# ML estimates for materials that may not exist (not calculations)

We ran an ML model of a dielectric-dependent hybrid with spin–orbit coupling on a KNbO₃/BiAl₀.₂₅Y₀.₇₅O₃ heterostructure (substrate: LaAl₀.₅Ga₀.₅O₃(001)) (remark: this method failed a lab check) and found that its conduction band step from the first layer to the second layer is 1.7 eV.